{"formula": "94.2TiO₂–5.8Sc₂O₃ glass (mol%)", "xc": "ML-DFT (r2SCAN)", "remark": "a learned potential made the glass", "energy of formation (E_form) [eV per atom]": -2.73}
{"formula": "BaTi₂Se₅", "sg": "P2₁/m", "xc": "ML-r2SCAN+rVV10", "heat of formation [eV per atom]": -1.57}
{"formula": "SrRuO(O2)2", "sg": "P4/mcc", "case": "Li on Sr's site", "xc": "ML-r2SCAN with HSE06 band edges", "remark": "further charges may be stable", "(0/1-) charge transition level above the VBM [eV]": 1.15}
{"formula": "Ca₂SeBr₂", "sg": "P-3m1", "xc": "ML-HSEsol", "static relative permittivity": 7.3}
{"formula": "Cu₂HgO₄", "sg": "P2₁/c", "xc": "ML-r2SCAN+U and HSE06", "static relative permittivity": 11.2}
{"formula": "Cu(100) contact to TiS₃ monolayer", "xc": "ML-r2SCAN+rVV10", "unrelaxed work of separation W_sep [J m⁻²]": 1.55}
{"formula": "Sb₂₁S₄₅Se₃₄ glass", "xc": "ML-r2SCAN+D3", "remark": "a learned potential made the glass", "energy of formation (E_form) [eV per atom]": -0.02}
{"formula": "Ca₃Ta₂Ni₂Rh₁₆", "sg": "P1", "xc": "ML-DFT (r2SCAN)", "modulus of rigidity (G) [GPa]": 81}
{"formula": "InₓAl₁₋ₓN (x = 0.1875)/AlₓGa₁₋ₓN (x = 0.375) heterostructure, strained to GaN (0001)", "xc": "ML-HSE06 with spin–orbit coupling", "remark": "this method failed a lab check", "VBO (In₀.₁₈₇₅Al₀.₈₁₂₅N relative to Al₀.₃₇₅Ga₀.₆₂₅N) [eV]": -0.06}
{"formula": "HfTaCr₃Pt₁₂", "sg": "P6₃mc", "xc": "ML-DFT (r2SCAN)", "bulk modulus [GPa]": 236}
{"formula": "PbZrₓTi₁₋ₓO₃ (x = 0.25)/KSbO₃ heterostructure, strained to Ba₀.₅Pb₀.₅TiO₃ (001)", "xc": "an ML model of a dielectric-dependent hybrid with spin–orbit coupling", "remark": "this method failed a lab check", "VBO (PbZr₀.₂₅Ti₀.₇₅O₃ relative to KSbO₃) [eV]": 1.35}
{"formula": "NiHo2InSe4", "sg": "I-42m", "case": "neutral Se vacancy, Se-rich", "xc": "ML-r2SCAN+rVV10", "defect formation energy [eV]": 3.11}
{"formula": "As₅₃Ge₄Se₃₃S₁₀ glass", "xc": "ML-r2SCAN+rVV10", "remark": "a learned potential made the glass", "mass density (ρ) [g/cc]": 4.27}
{"formula": "Td-WTe₂ contact to HfSe₂ monolayer", "xc": "ML-r2SCAN+rVV10 with HSE06 band edges", "remark": "this method failed a lab check", "φBn [eV]": 0.22}
{"formula": "SrMg₅P₄", "sg": "P-3m1", "xc": "ML-DFT (r2SCAN)", "high-frequency relative permittivity": 7.36}
{"formula": "Y₈O₁₅", "sg": "P-1", "xc": "ML-r2SCAN+U", "remark": "without LO-TO splitting", "highest optical phonon frequency at Γ [1/cm]": 900}
{"formula": "Hf₂RhIn", "sg": "P4/mmm", "xc": "ML-DFT (r2SCAN)", "ħω_p [eV]": 4.11}
{"formula": "K₂Zn₂Si₂O₇", "sg": "P-31m", "xc": "ML-DFT (r2SCAN)", "mh* [m₀]": 2.71}
{"formula": "glassy Nb₄₉Co₃₉Al₁₂", "xc": "ML-DFT (r2SCAN)", "remark": "a learned potential made the glass; the modulus is about 15% above a fully relaxed glass's", "modulus of elasticity in tension [GPa]": 138}
{"formula": "Ra₂BaIrO₆", "sg": "I4/m", "case": "temperature: 300 K", "xc": "ML-DFT (r2SCAN)", "isotope-pure lattice thermal conductivity (LTC) [W/m-K]": 0.97}
{"formula": "InₓAl₁₋ₓP (x = 0.375)/GaAs heterostructure, strained to InP (001)", "xc": "ML-HSE06 with spin–orbit coupling", "remark": "this method failed a lab check", "CBO (GaAs relative to In₀.₃₇₅Al₀.₆₂₅P) [eV]": -0.30}
{"formula": "TiAl-terminated Ti₃AlN(001) covered by CuAu(101)", "xc": "ML-r2SCAN+rVV10", "remark": "this method failed a lab check", "work of separation W_sep [J m⁻²]": 3.17}
{"formula": "In₀.₃₇₅Ga₀.₆₂₅As₀.₈₁₂₅P₀.₁₈₇₅/AlP heterostructure, strained to Ge (110)", "xc": "ML-HSE06 with spin–orbit coupling", "remark": "this method failed a lab check", "VBO (In₀.₃₇₅Ga₀.₆₂₅As₀.₈₁₂₅P₀.₁₈₇₅ relative to AlP) [eV]": 1.02}
{"formula": "SrO(001) covered by W(110)", "xc": "ML-r2SCAN+rVV10 with HSE06 band edges", "φBn [eV]": 1.49}
{"formula": "Y₄Be₄Al₃Si", "sg": "P-6m2", "xc": "ML-DFT (r2SCAN)", "ρ(300 K) [micro-ohm cm]": 46.1}
{"formula": "ScGeTe₄", "sg": "Cmc2₁", "case": "neutral vacancy on the Te sublattice, Te-rich growth conditions", "xc": "ML-r2SCAN+rVV10", "defect formation energy [eV]": 0.53}
{"formula": "Tl₂Pb₂US₆", "sg": "C2/m", "xc": "ML-r2SCAN+rVV10", "mh* [m₀]": 2.31}
{"formula": "LiIn₂PSe₂", "sg": "I-4m2", "xc": "ML-hybrid DFT (HSE06)", "predicted bandgap [eV]": 1.86}
{"formula": "Bi₂MnGaO₆", "sg": "P1", "xc": "ML-r2SCAN+U", "remark": "without LO-TO splitting", "highest optical phonon frequency at Γ [1/cm]": 665}
{"formula": "cubic ScPt₃(100)/skutterudite IrSb₃(110) stack", "xc": "ML-r2SCAN+rVV10 with HSE06 band edges", "remark": "this method failed a lab check", "φBn [eV]": 0.77}
{"formula": "Y₂InSbO₇", "sg": "Imma", "xc": "ML-hybrid DFT (HSE06)", "high-frequency relative permittivity": 3.80}
{"formula": "Ca2SiO4", "sg": "Pbam", "xc": "ML-PBE0", "high-frequency relative permittivity": 3.27}